Estimates, from a fitted model

Columns: ML-estimated bandgap [electron volts]; ML-estimated Debye temperature Θ_D [K]; ML-estimated Young's modulus [GPa]; ML-estimated atomic volume [Å³]
P2S5, 3.08, 210, 21, 25
GaBa2SbO5, 3.48, 298, 90, 17.4
Ga0.8CuBi0.2TeSe (I-42d, tetragonal), 1.03, 218, 59, 25
niobium copper oxide (Nb2Cu5O10), 2.22, 406, 130, 11.7
BaS0.05O0.95, 3.92, 278, 90, 22
TaO5As, 4.28, 373, 120, 14.6
SnH5CI0.93Br2.07N2 (Amm2, orthorhombic), 2.04, 153, 14, 18.6
ytterbium magnesium oxide (Yb2MgO4), 4.49, 436, 180, 12.5